Machine-learning estimates, not calculations

According to ML-estimated r²SCAN+rVV10, R-3c Ni3C(10-14) on I4/m Ta4N5(001) has a work of separation W_sep of 3.45 J/m².